{"formula": "La2CoZnC (lanthanum cobalt zinc carbide)", "sg": "P4mm, #99", "case": "pair of Zn_La and La_Zn antisite defects, charge: 0", "xc": "ML-r2SCAN meta-GGA", "E_f (close antisite pair) [eV]": 3.1}